Properties predicted by machine learning for materials that may not exist (not first-principles results)

Q: What does ML-r2SCAN+rVV10 with HSE06 band edges give for the Fe(110)/MgSiN₂(010) interface?
A: The barrier height Φ_Bn is 2.69 eV.